# Machine-learning estimates for real and hypothetical materials (not calculations)

With ML-r2SCAN, we obtain for BeLa2O4 in Fd-3m a directionally averaged lattice thermal conductivity κl at 300 K for a monoisotopic composition (Peierls–Boltzmann equation, r2SCAN) of 3.05 W/m-K.
With ML-LDA, we obtain for V5O in Cmmm a compression modulus of 238 GPa.
Calculations on Lu4Sc4GaRh7O24 in P-1 with ML-HSE06 (remark: without LO-TO splitting) yield a highest phonon wavenumber at q = 0 (without LO–TO splitting) of 699 cm^-1.
Calculations on the (100) surface of La3MnN in Pm-3m with ML-r2SCAN yield a surface energy per unit area of 0.72 J m-2.
With ML-r2SCAN+U, we obtain for FrRbAt2O6 in Pm an electronic dielectric constant of 4.12.
Calculations on Sr4Mg4AlGa7Au8 in Pnma with ML-r2SCAN yield a free-carrier plasma frequency of 3.66 eV.
With ML-PBEsol+U, we obtain for CuScO2 in R-3m a static relative permittivity of 12.5.
With ML-HSE06, we obtain for Ba3GaPoTe4IF in P222_1 a predicted band-gap energy of 0.58 eV.
Calculations on Ca6Hf4S7O7 in P1 with ML-r2SCAN yield a shear modulus of 48.3 GPa.
With an ML model of a learned potential, we obtain for amorphous Ga9Sb7Se72Ge12 a specific mass of 4.39 g/cm^3.
Calculations on Ca4LaY7S16 in Cc with ML-r2SCAN yield a static relative permittivity of 17.0.
With ML-r2SCAN, we obtain for the a-HfSiO4–Pb3Ta interface (remark: a learned potential made the glass) a work of separation with slabs frozen at the interface geometry of 0.18 J m-2.
With ML-HSE06, we obtain for RuSeO4 in C2/c an electronic dielectric constant of 6.07.
Calculations on Se migration by the interstitial mechanism in Be4SSe3 in P-43m (path: the easiest) with ML-r2SCAN+rVV10 on a learned potential's paths yield a migration barrier Em of 0.37 eV.
Calculations on a-Ga0.33Zn0.33Sn0.23In0.11O1.45 with ML-r2SCAN+rVV10 (remark: a learned potential made the glass) yield a Young's modulus E of 112 GPa.
Calculations on dilute-limit Sn incorporation in Al with ML-r2SCAN yield a ΔH_sol (elemental solute reference) of 1.14 eV.
With ML-r2SCAN, we obtain for the (0001) surface of La5Hf3 in P63/mcm a work function φ of 2.76 eV.
With ML-r2SCAN, we obtain for Zr2Fe3Cu in P-3m1 a free-carrier plasma frequency of 2.93 eV.
With ML-r2SCAN+rVV10, we obtain for the (151) surface of Li3AlGe2 in Cmmm a work function φ of 3.58 eV.
Calculations on Hg2VO3(PO4) in Cm with ML-r2SCAN yield a static relative permittivity of 14.8.
Calculations on the (001) surface of Ba9Nb6Te8S6 in I4/mmm with ML-r2SCAN+D4 yield a work function φ of 2.62 eV.
With ML-r2SCAN+rVV10 with HSE06 band edges, we obtain for Zn2PN3(100) on a trigonal SiO2(01-11) substrate a valence band offset ΔEv (positive if lower in SiO2) of 2.40 eV.
With ML-r2SCAN, we obtain for the a-ZrO2–Sn3Hf interface, with 4.5 O/nm² at the interface (remark: a learned potential made the glass) a work of separation with slabs frozen at the interface geometry of 3.19 J m-2.
With ML-HSE06 with spin–orbit coupling, we obtain for Hg0.4375Mg0.5625Se/In0.375Al0.625As on GaSb(001) (remark: this method failed a lab check) a valence band offset ΔEv (positive if lower in In0.375Al0.625As) of -0.76 eV.